Learned estimates of DFT results for real and hypothetical materials:

compound	symmetry	theory	mean sound speed [km/s]
Ba3Ca2Si6Pd3S20	P21	ML-DFT-r2SCAN	2.47
BeTl4CO5	I4/mmm	ML-DFT-r2SCAN	1.48
La₃ZnSn	P4mm, No. 99	ML-DFT-r2SCAN	2.11
LaAg₂PdS₄	P2/m, No. 10	ML-DFT-r2SCAN	2.05
Mg₄Al₂₀Ga₆NiIr₄	P6̄2m, No. 189	ML-DFT-r2SCAN	3.34
Na₄OF₂	I4/mmm, No. 139	ML-DFT-r2SCAN	3.65
CaMg₇Fe₇P₁₄Ru₉	Immm, No. 71	ML-DFT-r2SCAN	3.93
Mg₅Al₃	I4/mcm, No. 140	ML-DFT-r2SCAN	3.61
SrCu₂In	R3̄m, No. 166	ML-DFT-r2SCAN	2.27
W₂Co₅SiB₂	P4/mbm, No. 127	ML-DFT-r2SCAN	4.11
MnSn(AlSe₃)₂	R3̄, No. 148	ML-r2SCAN+U	2.50
TbPtIn	P6̄2m, No. 189	ML-DFT-r2SCAN	1.95
La₅Ag₂N₂	Ima2, No. 46	ML-r2SCAN+rVV10	1.87
MgAu₄Zn₂Al	R3̄m, No. 166	ML-DFT-r2SCAN	1.54
Sc₇In₅C₂Cl₂₀	R3, No. 146	ML-DFT-r2SCAN	2.07
Y₂Ir₄CuSi₃	P4̄m2, No. 115	ML-DFT-r2SCAN	2.58